At the ML-r2SCAN with HSE06 band edges level, gadolinium on the strontium site (Gd<sub>Sr</sub>) in Sr<sub>3</sub>Ta<sub>6</sub>Si<sub>4</sub>O<sub>26</sub> (P-62m) (remark: further charges may be stable; 4f levels left out) shows a charge-state transition level (+1/0) under the CBM of 0.00 eV.
At the ML-r²SCAN level, MgCoRu<sub>2</sub>C (P4/mmm) shows a net magnetic moment μ of 0.001 μ_B/atom.
At the ML-r2SCAN+rVV10 level, Ba3Zn2O5 (P21/c) shows a largest frequency gap in the phonon band structure of 30 cm⁻¹.
At the ML-r2SCAN with spin–orbit coupling level, C<sub>21</sub>H<sub>16</sub>Nd<sub>2</sub>O (Cc) shows a spin splitting Δ<sub>CB</sub> of 0.1 meV.
At the ML-r²SCAN level, BaTiVO6 (P312) shows a slope of ln(magnetic moment) vs. ln(volume) of 0.23.
According to ML-r²SCAN, PdPt<sub>2</sub>In<sub>2</sub> (P4/mbm) has a minimum unscreened plasma energy over polarizations of 5.21 eV.
At the ML-r2SCAN+U level, CuMnCr<sub>4</sub>O<sub>8</sub> (F-43m) shows a mean atomic volume of 10.5 Å³/atom.
According to ML-r²SCAN, Ca<sub>4</sub>ZnAuN (Cmcm) has a density of electronic states at ε<sub>F</sub> of 0.429 per eV per atom.